A fitted model's guesses.

When CePd4Al2 [#89] is calculated with ML-r²SCAN, the ΔH_f is -0.87 eV/atom.
When BaRuSb [#129] is calculated with ML-r²SCAN, the Drude plasma frequency is 2.53 eV.